Estimated by a model fitted to DFT

crystal	functional	remark	result
Pd3S(111) [Cmcm] on a Pt(100) [Fm-3m] substrate	ML-r²SCAN+rVV10	-	separation work 3.5 J/m^2
YGe(111) [Cmcm] on a SrF2(111) [Fm-3m] substrate	ML-r²SCAN+rVV10	this method failed a lab check: work of separation	separation work 0.8 J/m^2
ThNi2(10-11) [P6/mmm] on an Ac(111) [Fm-3m] substrate	ML-r²SCAN+rVV10	-	separation work 2.3 J/m^2
MoS2(0001) [P6_3/mmc] on a MgPdF6(01-12) [R-3] substrate	ML-r²SCAN+rVV10	-	separation work 0.3 J/m^2
TiW(110) [Fd-3m] [bcc (110)] on an YNiSb(110) [F-43m] substrate	ML-r²SCAN+rVV10	this method failed a lab check: work of separation	separation work 3.4 J/m^2
Ce(111)/γ-LiAlO2-structured LiAlO2(100) interface	ML-r²SCAN+rVV10	this method failed a lab check: a work of adhesion's change between two substrates	ideal work of separation (W_sep) 0.6 J/m^2
P-421c Pd4S(100) on Cmc21 Bi2SiO5(110)	ML-r²SCAN+rVV10	this method failed a lab check: work of separation	separation work 1.3 J/m^2
TiAl(101)/CuAl2-structured W2B(101) interface	ML-r²SCAN+rVV10	this method has passed no lab check, and failed one on pairs that react	ideal work of separation (W_sep) 4.5 J/m^2
CuInS2(110) [I-42d] on a SrN2O6(110) [Pa-3] substrate	ML-r²SCAN+rVV10	-	separation work 0.3 J/m^2
Ti3AlN(111) [Pm-3m] on a CaSnF6(01-12) [R-3] substrate	ML-r²SCAN+rVV10	this method failed a lab check: work of separation	separation work 3 J/m^2
Hf3Ge2(111) [P4/mbm] on a MnPt(110) [P4/mmm] substrate	ML-r²SCAN+rVV10	-	separation work 3.6 J/m^2
Re(10-10) [P6_3/mmc] on a ZrN(100) [Fm-3m] substrate	ML-r²SCAN+rVV10	-	separation work 3.2 J/m^2
Fm-3m Ni(110) on P42/mnm RuIn3(101)	ML-r²SCAN+rVV10	this method failed a lab check: work of separation	separation work 3.1 J/m^2
RuO2(101) [P4_2/mnm] on a CoPt(001) [P4/mmm] substrate	ML-r²SCAN+rVV10	-	separation work 3.4 J/m^2
BaCu2S2(001) [Pnma] on a Li3Sb(111) [Fm-3m] substrate	ML-r²SCAN+rVV10	-	separation work 1.1 J/m^2
P-3m1 Ta2C(0001) on R-3m B6O(01-12)	ML-r²SCAN+rVV10	this method failed a lab check: work of separation	separation work 4.2 J/m^2